Na4Sc3Zr7Co8Ga3Sn6Sb4 (Cm) | ML-DFT-r2SCAN | Young modulus: 139 GPa
TaCsSeS2 (Cmc2_1, No. 36) | ML-r²SCAN and r²SCAN+rVV10 | ionic dielectric constant: 10.1
Ca3AsN (Pnma, No. 62) | ML-r²SCAN shifted to the HSE06 gap | refractive index nc at 589 nm: 3.00
Cu4Sr3Si2 (C2/m, No. 12) | ML-DFT-r2SCAN | absorptive part of the interband relative permittivity at 1.5 eV: 19.6